{"formula": "Hf6RhNi", "sg": "I4/mmm", "xc": "ML-r²SCAN", "Young's modulus of elasticity [GPa]": 152}
{"formula": "AgPdGaO4", "sg": "Imma", "xc": "ML-r²SCAN", "Young's modulus of elasticity [GPa]": 112}
{"formula": "TaPdPtAu", "sg": "I-4m2", "xc": "ML-r²SCAN", "Young's modulus of elasticity [GPa]": 213}
{"formula": "Ga6Mo2TeO18", "sg": "P1", "xc": "ML-r²SCAN", "Young's modulus of elasticity [GPa]": 197}
{"formula": "LaBiSnS5", "sg": "Pmc2_1", "xc": "ML-r²SCAN+rVV10", "Young's modulus of elasticity [GPa]": 70}
{"formula": "NaCa3TaInN5", "sg": "C2/c", "xc": "ML-r²SCAN", "Young's modulus of elasticity [GPa]": 152}
{"formula": "Au2RhSi6", "sg": "I4/mmm", "xc": "ML-r²SCAN", "Young's modulus of elasticity [GPa]": 82}
{"formula": "CoNi9Ge2", "sg": "P4/mmm", "xc": "ML-r²SCAN", "Young's modulus of elasticity [GPa]": 256}
{"formula": "LaZn4Al2", "sg": "I4/mmm", "xc": "ML-r²SCAN", "Young's modulus of elasticity [GPa]": 92}
{"formula": "BaYNaSe3", "sg": "Cmcm", "xc": "ML-r²SCAN+rVV10", "Young's modulus of elasticity [GPa]": 63}
{"formula": "NaGaTe2", "sg": "P-3m1", "xc": "ML-r²SCAN+rVV10", "Young's modulus of elasticity [GPa]": 36.4}
{"formula": "LiCoPd2Be2", "sg": "P4/mmm", "xc": "ML-r²SCAN", "Young's modulus of elasticity [GPa]": 174}
{"formula": "YAu4P2F", "sg": "Pmmn", "xc": "ML-r²SCAN+rVV10", "Young's modulus of elasticity [GPa]": 60}
{"formula": "Na4(PO4)(OH)", "sg": "P2/m", "xc": "ML-r²SCAN", "Young's modulus of elasticity [GPa]": 75}
{"formula": "YbCoPt2", "sg": "Cmcm", "xc": "ML-r²SCAN", "Young's modulus of elasticity [GPa]": 147}
{"formula": "Lu3Cu6ScGa2O12", "sg": "P21", "xc": "ML-r²SCAN+U", "Young's modulus of elasticity [GPa]": 119}